Machine-learned estimates follow: all values approximate what the named method would give, and none is a calculation or measurement. Some random noise has been added.

Surrogate r2SCAN dopant segregation energy (positive if the dopant prefers the semiconductor interior to every interface site) for the W interstitial located at the Ge(111)/Mo3Ge boundary (remark: an idealized interface): about -2.98 eV.
The surrogate r2SCAN+rVV10 functional places the film-substrate work of separation (including relaxation, with the impurity remaining on the surface where it is more stable) for rock salt-type KCl(001) covered first with B at 13.7 atoms per nm² and then with Au(111) (remark: this method failed a lab check: a work of adhesion's change between two substrates) at about 0.4 J/m².
When the TiNi3 (relaxed from COD 1010452)/Si(111) heterointerface hosting the Mo_i defect (remark: an idealized interface) is treated with surrogate r2SCAN, the segregation energy (negative when the best interface site is more stable than a site inside the semiconductor) is -3.07 eV.
The entry for BeO containing one Ru atom in an interstitial position and a single P atom replacing O as nearest neighbours records the surrogate HSE06 pair binding energy (neutral charge states, negative if unbound) as 6.3 eV.
Here the film-substrate work of separation (including relaxation, with the impurity remaining on the surface where it is more stable) for Pt(001) on Sr-ended orthorhombic perovskite-type SrHfO3(101) with 9.0 atoms/nm² of O between them (remark: this method failed a lab check: a work of adhesion's change between two substrates) is given by surrogate r2SCAN+rVV10 as 1.61 J/m2.
